Machine-learning estimates, not calculations

{"formula": "trigonal Ag2F (10-10) on a fluorite-type PrH2 (110) substrate", "xc": "surrogate r²SCAN+rVV10", "W_sep [J m-2]": 2.49}
{"formula": "cubic BP (111)B on a hexagonal MoSe2 (0001) substrate", "xc": "surrogate r²SCAN+rVV10", "W_sep [J m-2]": 0.45}
{"formula": "hexagonal Zn (10-10) on a TiO2 (101) (I4_1/amd) substrate", "xc": "surrogate r²SCAN+rVV10", "remark": "this method failed a lab check: work of separation", "W_sep [J m-2]": 0.53}
{"formula": "Pd (111) deposited on NbC (001)", "xc": "surrogate r²SCAN+rVV10", "remark": "this method has passed no lab check, and failed one on pairs that react", "W_sep [J m-2]": 3.18}
{"formula": "AgMg (110) deposited on anatase-structured TiO2 (101)", "xc": "surrogate r²SCAN+rVV10", "remark": "this method failed a lab check: a work of adhesion's change between two substrates", "W_sep [J m-2]": 0.98}
{"formula": "hexagonal WC (10-10) on a tetragonal AgAlS2 (101) substrate", "xc": "surrogate r²SCAN+rVV10", "remark": "this method failed a lab check: work of separation", "W_sep [J m-2]": 1.52}
{"formula": "Tl (0001) deposited on ZnO (11−20)", "xc": "surrogate r²SCAN+rVV10", "remark": "this method failed a lab check: a work of adhesion's change between two substrates", "W_sep [J m-2]": 0.7}
{"formula": "Pm-3m VIr3(110) on P21/c Ca3WO6(010)", "xc": "surrogate r²SCAN+rVV10", "remark": "this method failed a lab check: work of separation", "W_sep [J m-2]": 2.56}
{"formula": "Fm-3m Rh(111) on Pm-3m Ti3InN(111)", "xc": "surrogate r²SCAN+rVV10", "W_sep [J m-2]": 5.38}
{"formula": "I-42d CuPN2(101) on Pnma PbCl2(100)", "xc": "surrogate r²SCAN+rVV10", "W_sep [J m-2]": 0.93}
{"formula": "Fm-3m Tl2PtCl6(110) on F-43m CdTe(110)", "xc": "surrogate r²SCAN+rVV10", "W_sep [J m-2]": 0.28}
{"formula": "fcc Ag (111) on a bcc Cs (100) substrate", "xc": "surrogate r²SCAN+rVV10", "W_sep [J m-2]": 0.8}